Within ML-DD-RSH-CAM, bromine at the selenium position (BrSe) in SnSeS [C2/m, #12] (remark: further charges may be stable) is found to have a charge-state transition level (+/0) referenced to the VBM of 1.8 eV. Chromium at the magnesium position (CrMg) in Ag2MgGeO4 [I-4, #82] was studied in ML-r²SCAN with HSE06 band edges (remark: further charges may be stable), where its charge-state transition level (+/0) referenced to the VBM equals 1.9 eV. Fe on W's site in Sr2CaAlWN5 [P-1] was studied in ML-hybrid DFT (HSE06) (remark: further charges may be stable), where its charge-state transition level (+/0) referenced to the VBM equals 0.6 eV. Within ML-DD-RSH-CAM, cobalt at the copper position (CoCu) in NaCuZrS3 [Cmcm, #63] (remark: further charges may be stable) is found to have a charge-state transition level (+/0) referenced to the VBM of 1.5 eV.